Estimates for ideal, clean interfaces

| formula | method | remark | work of separation [J/m^2] |
|---|---|---|---|
| Fe₂B(001) (I4/mcm)/Nb₅N₆(101̄0) (P6₃/mcm) interface | ML-r2SCAN+rVV10 | - | 4.48 |
| Cu₂O(110) (Pn3̄m)/BaZrN₂(001) (P4/nmm) interface | ML-r2SCAN+rVV10 | - | 2.16 |
| W₂C(111) (Pbcn)/CaAg(111) (Cmcm) interface | ML-r2SCAN+rVV10 | - | 2.53 |
| WSi₂(110) (I4/mmm)/LuIr₂(100) (Fd3̄m) interface | ML-r2SCAN+rVV10 | - | 3.91 |
| NbSe₂(0001) (P6₃/mmc)/BaMg₂Sb₂(0001) (P3̄m1) interface | ML-r2SCAN+rVV10 | this method failed a lab check: work of separation | 0.65 |
| TmIn₃(100) (Pm3̄m)/Ta₃B₂(100) (P4/mbm) interface | ML-r2SCAN+rVV10 | - | 3.41 |
| Mg(0001) on top of GeO₂(0001) (quartz type) | ML-r2SCAN+rVV10 | this method failed a lab check: a work of adhesion's change between two substrates | 0.4 |
| Nb₄O₅(101) (P4₂/nmc)/Zr₂Ni(101) (I4/mcm) interface | ML-r2SCAN+rVV10 | - | 3.77 |
| Bi(0001) on top of rock salt-structured HfC(110) | ML-r2SCAN+rVV10 | this method has passed no lab check, and failed one on pairs that react | 1.79 |
| PtSn(101̄1) (P6₃/mmc)/Sn(110) (I4₁/amd) interface | ML-r2SCAN+rVV10 | - | 2.23 |
| Ti₅Al₂C₃(0001) (R3̄m)/InSb(111)A (F4̄3m) interface | ML-r2SCAN+rVV10 | this method failed a lab check: work of separation | 2.91 |
| YSb(100) (Fm3̄m)/NbC(100) (Fm3̄m) interface | ML-r2SCAN+rVV10 | - | 1.02 |
| Ni₃C(101̄4) (R3̄c)/YIr₂(111) (Fd3̄m) interface | ML-r2SCAN+rVV10 | - | 4.12 |
| Pb(110) (Fm3̄m)/TaSb₂(201̄) (C2/m) interface | ML-r2SCAN+rVV10 | - | 1.15 |
| TaAs(101) (I4₁md)/CoPt(100) (P4/mmm) interface | ML-r2SCAN+rVV10 | - | 4.16 |
| VIr₃(100) (Pm3̄m)/Er(101̄0) (P6₃/mmc) interface | ML-r2SCAN+rVV10 | - | 4.85 |